tetragonal Co4Y3CaC4 in P-42m, calcium diffusion via vacancies, path: the easiest / ML-r2SCAN on a learned potential's paths / migration barrier: 1.16 eV